Machine-learning estimates (not simulated directly)

| Compound | Method | Remark | W_sep [J/m^2] |
|---|---|---|---|
| Cc Cu2GeSe3(010) on F-43m CdS(110) | ML-r2SCAN+rVV10 | this method failed a lab check | 0.92 |
| BaTiO₃(110) (P4mm)/GeS(001) (Pnma) interface | ML-r2SCAN+rVV10 | this method failed a lab check | 0.61 |
| Fddd TiSi2(111) on P4/nmm AcOBr(001) | ML-r2SCAN+rVV10 | this method failed a lab check | 0.24 |
| Sc₄C₃(100) (I4̄3d)/LaSb₅O₁₂(101̄1) (R3̄m) interface | ML-r2SCAN+rVV10 | this method failed a lab check | 3.29 |
| Im-3m Li(111) on P-3m1 CaMg2Bi2(0001) | ML-r2SCAN+rVV10 | this method failed a lab check | 1.02 |
| Nb₃Ge(110) (Pm3̄n)/CuSe₂(010) (Pnnm) interface | ML-r2SCAN+rVV10 | this method failed a lab check | 4.34 |
| Ta₄AlC₃(0001) (P6₃/mmc)/MgMoN₂(101̄2) (P6₃/mmc) interface | ML-r2SCAN+rVV10 | this method failed a lab check | 3.84 |
| P-3m1 Pr2O3(0001) on P-3m1 La2O3(01-11) | ML-r2SCAN+rVV10 | this method failed a lab check | 1.74 |
| Ti₃Al(0001) (P6₃/mmc)/BaNbO₃(100) (Pm3̄m) interface, coincidence cell 3 | ML-r2SCAN+rVV10 | this method failed a lab check | 2.79 |
| Bi₂MoO₆(110) (Pca2₁)/BiSe₂(100) (C2/m) interface | ML-r2SCAN+rVV10 | this method failed a lab check | 0.56 |
| SrRuO₃(100) (Pnma)/ThO₂(111) (Fm3̄m) interface | ML-r2SCAN+rVV10 | this method failed a lab check | 1.76 |
| Fm-3m Na2O(111) on P63/mmc Ru(0001) | ML-r2SCAN+rVV10 | this method failed a lab check | 0.59 |
| GdVO₄(110) (I4₁/amd)/AlNbO₄(201̄) (C2/m) interface | ML-r2SCAN+rVV10 | this method failed a lab check | 0.88 |
| BaF₂(110) (Fm3̄m)/ScAlN₂(010) (Pmc2₁) [wurtzite (10-10)] interface | ML-r2SCAN+rVV10 | this method failed a lab check | 1.13 |
| Pnma Ni2Si(001) on P63/mmc BN(0001) | ML-r2SCAN+rVV10 | this method failed a lab check | 0.47 |
| PbTe(110) (Fm3̄m)/TiO₂(110) (P4₂/mnm) interface, coincidence cell 3 | ML-r2SCAN+rVV10 | this method failed a lab check | 0.43 |
| ScNi₂(111) (Fd3̄m)/CaZrO₃(010) (Pnma) interface, coincidence cell 2 | ML-r2SCAN+rVV10 | this method failed a lab check | 2.32 |
| Au₂O₃(010) (Fdd2)/Sr₃Ti₂O₇(001) (I4/mmm) interface | ML-r2SCAN+rVV10 | this method failed a lab check | 1.63 |
| Sb₂TeSe₂(0001) (R3m)/MoS₂(0001) (R3m) interface | ML-r2SCAN+rVV10 | this method failed a lab check | 0.28 |
| P63mc ZnO(10-10) on Fm-3m RbI(110), fit 3 | ML-r2SCAN+rVV10 | this method failed a lab check | 0.56 |
| ScS(100) (Fm3̄m)/PbBr₂(001) (Pnma) interface | ML-r2SCAN+rVV10 | this method failed a lab check | 0.56 |
| HfB₁₂(100) (Fm3̄m)/Ba₂Bi₂O₅(100) (P2₁/c) interface | ML-r2SCAN+rVV10 | this method failed a lab check | 1.68 |
| K₂PdCl₄(100) (P4/mmm)/CuPN₂(110) (I4̄2d) interface | ML-r2SCAN+rVV10 | this method failed a lab check | 0.31 |
| GeTe(110) (Fm3̄m)/LaN(100) (Fm3̄m) interface | ML-r2SCAN+rVV10 | this method failed a lab check | 0.99 |
| CaHBr(001) (P4/nmm)/InGaZnO₄(112̄0) (R3m) interface | ML-r2SCAN+rVV10 | this method failed a lab check | 0.32 |
| GaSb(110) (F4̄3m)/Cu(111) (Fm3̄m) interface, coincidence cell 2 | ML-r2SCAN+rVV10 | this method failed a lab check | 1.76 |
| MoSe₂(0001) (P6₃/mmc)/In₂O₃(110) (Ia3̄) interface | ML-r2SCAN+rVV10 | this method failed a lab check | 0.53 |
| C2/m Al2O3(100) on P21/c SrBiO3(011) | ML-r2SCAN+rVV10 | this method failed a lab check | 0.84 |
| Ag₃PS₄(110) (Pmn2₁)/V(110) (Im3̄m) interface | ML-r2SCAN+rVV10 | this method failed a lab check | 3.18 |
| GaN(112̄0) (P6₃mc)/Tb₂O₂Te(103) (I4/mmm) interface | ML-r2SCAN+rVV10 | this method failed a lab check | 1.36 |
| BaMoO₃(110) (Pm3̄m)/BaTiO₃(010) (Amm2) interface, coincidence cell 3 | ML-r2SCAN+rVV10 | this method failed a lab check | 2.89 |
| TaRu(101) (P4/mmm)/BaTiO₃(210) (P4mm) interface | ML-r2SCAN+rVV10 | this method failed a lab check | 2.33 |